Output of a DFT surrogate for possibly hypothetical materials (not calculations):

ML-r2SCAN+rVV10 run on CaMnGe [C2/m] finished: cohesive energy (E_coh) = 3.80 eV per atom
ML-DFT (r2SCAN) run on Sc2Pd9Sn [P4/mmm] finished: cohesive energy (E_coh) = 4.76 eV per atom
ML-DFT (r2SCAN) run on Ca5Nb4Si3O7 [Pmm2] finished: cohesive energy (E_coh) = 6.02 eV per atom
ML-DFT (r2SCAN) run on Ta2Ca4Ge3C3 [C2/c] finished: cohesive energy (E_coh) = 5.40 eV per atom
ML-DFT (r2SCAN) run on GaFe8Co2Mo8Au [R3m] finished: cohesive energy (E_coh) = 4.82 eV per atom
ML-DFT (r2SCAN) run on PtCoAuGa [F-43m] finished: cohesive energy (E_coh) = 4.29 eV per atom
ML-DFT (r2SCAN) run on AuBi5N4 [R-3m] finished: cohesive energy (E_coh) = 3.05 eV per atom
ML-DFT (r2SCAN) run on Co2PdZn [I41/a] finished: cohesive energy (E_coh) = 3.81 eV per atom
ML-DFT (r2SCAN) run on PbEu2I6 [R-3m] finished: cohesive energy (E_coh) = 3.15 eV per atom
ML-DFT (r2SCAN) run on La3Mg5 [Cmmm] finished: cohesive energy (E_coh) = 2.63 eV per atom
ML-DFT (r2SCAN) run on Nb2ZnFe2RhN4 [P4/mmm] finished: cohesive energy (E_coh) = 5.40 eV per atom
ML-DFT (r2SCAN) run on RbSc9B12Sb6 [P-31m] finished: cohesive energy (E_coh) = 5.35 eV per atom
ML-r2SCAN+rVV10 run on ZnGaAsTe [P2221] finished: cohesive energy (E_coh) = 2.99 eV per atom
ML-DFT (r2SCAN) run on Ba2NpGaRhS7 [C2/m] finished: cohesive energy (E_coh) = 4.69 eV per atom
ML-DFT (r2SCAN) run on Hf2MgNi3 [Cm] finished: cohesive energy (E_coh) = 5.07 eV per atom
ML-DFT (r2SCAN) run on Y3ZnSn6Pt [C2/m] finished: cohesive energy (E_coh) = 4.11 eV per atom
ML-DFT (r2SCAN) run on Sr4Au3As [Pmm2] finished: cohesive energy (E_coh) = 3.48 eV per atom
ML-DFT (r2SCAN) run on YLa3Al6Th2O18 [C2] finished: cohesive energy (E_coh) = 6.91 eV per atom
ML-DFT (r2SCAN) run on Ti5S2 [C2/m] finished: cohesive energy (E_coh) = 5.20 eV per atom
ML-DFT (r2SCAN) run on TlTi3V2S8 [Cm] finished: cohesive energy (E_coh) = 4.88 eV per atom
ML-DFT (r2SCAN) run on Ca4Zr12CuPd3 [P4mm] finished: cohesive energy (E_coh) = 4.83 eV per atom
ML-DFT (r2SCAN) run on Cu8Au16Se16O [P42/mcm] finished: cohesive energy (E_coh) = 3.23 eV per atom
ML-r2SCAN+rVV10 run on TiWO4 [C2/m] finished: cohesive energy (E_coh) = 6.86 eV per atom
ML-DFT (r2SCAN) run on Ba14Ir3Pd7Au3 [P63/mcm] finished: cohesive energy (E_coh) = 3.79 eV per atom